Approximate values: calculated results with some random noise added.

At the approximate HSE06 level, the segregation energy (from the interior of Si0.5Ge0.5) for Si₀.₅Ge₀.₅ on Ge(001) with a substitutional Te impurity (Ge or Si site) at the interface (1.55×10¹⁴ cm⁻²) (remark: the alloy is an ordered stand-in) is about 0.1 eV.
The segregation energy (from the interior of In0.5Al0.5As) for zinc incorporated on aluminum, gallium or indium sites at the interface between In₀.₅Al₀.₅As and the In₀.₅Ga₀.₅As(001) substrate (1.44×10¹⁴ cm⁻²), according to approximate r2SCAN, is -0.22 eV.
With the approximate r2SCAN functional, the upper bound on the migration barrier (in all three dimensions) for vanadium migration by the vacancy mechanism in NiSi (Pnma, orthorhombic, on Ni's site, paired with a vacancy of Ni) (remark: The search reached its limit of time before it had tried every likely hop, so a lower path is likelier than usual) works out to 2.90 eV.
What does approximate HSE06 give for the transition level below conduction band (+2/+1) of the F–Zr complex (F_O–Zr_La) in A-lanthanum oxide? about 0.8 eV.
For reference, the approximate HSE06 binding energy (positive if they attract) (between neutral defects) for the H–O complex (Hᵢ–Oᵢ) in bixbyite indium oxide (Ia-3) is about 0.01 eV.
We consider the Fe–Si complex (Fe_Ga–Si_Ga) in β-gallium oxide (C2/m), for which the approximate PBE0 binding energy (positive if they attract) (Fe_Ga(-1) + Si_Ga(+1) → Fe_Ga–Si_Ga(0)) is about 0.07 eV.
Our approximate r2SCAN estimate of the lowest energy found relative to the nearest pair (charge -1, 5.45 Å apart) for the Ga–Sn complex (Ga_Si–Sn_Si) in silicon is about 0.0 eV.
